# Predictions of a model fitted to DFT for materials that may not exist (not first-principles results)

| compound | theory | density ρ [g/cm3] |
|---|---|---|
| amorphous As oxynitride with 40% N | an ML model of a learned potential | 3.96 |